Machine-learning estimates, not calculations

Compound; Theory; Remark; Result
P42/n Nb3Si(100) on P4/mmm MnGa(001); ML-predicted r2SCAN+rVV10; -; work of separation (WoS) 3.92 J/m2
Pnma LaGaO3(001) on F-43m InSb(110); ML-predicted r2SCAN+rVV10; -; work of separation (WoS) 0.75 J/m2
ZrW2(110)/Gd3NbO7(100) junction; ML-predicted r2SCAN+rVV10; this method failed a lab check: work of separation; work of separation (WoS) 2.72 J/m2
Ca2Pt3O8(0001)/MgB7(001) junction; ML-predicted r2SCAN+rVV10; -; work of separation (WoS) 1.71 J/m2
Fd-3m HfMo2(110) on Fm-3m ScAs(100); ML-predicted r2SCAN+rVV10; -; work of separation (WoS) 2.57 J/m2
Cu3Au(111) on ZrO2(110) (polar orthorhombic hafnia type); ML-predicted r2SCAN+rVV10; this method failed a lab check: a work of adhesion's change between two substrates; interfacial cleavage energy 1.22 J/m2
Bi2Ir2O7(110)/TiSi(110) junction; ML-predicted r2SCAN+rVV10; -; work of separation (WoS) 3.71 J/m2
Al(001) on Si-terminated W5Si3-type Mo5Si3(110); ML-predicted r2SCAN+rVV10; this method has passed no lab check, and failed one on pairs that react; interfacial cleavage energy 2.14 J/m2
Mg4Ta2O9(0001)/In2Ge2O7(010) junction; ML-predicted r2SCAN+rVV10; -; work of separation (WoS) 2.09 J/m2
Hf3Ge2(100)/PdCoO2(0001) junction; ML-predicted r2SCAN+rVV10; -; work of separation (WoS) 5.17 J/m2
HfSi2(010)/PtGe2(010) junction; ML-predicted r2SCAN+rVV10; -; work of separation (WoS) 2.75 J/m2
Pm-3m TmAu(111) on Pnma ThSe2(101); ML-predicted r2SCAN+rVV10; this method failed a lab check: work of separation; work of separation (WoS) 1.68 J/m2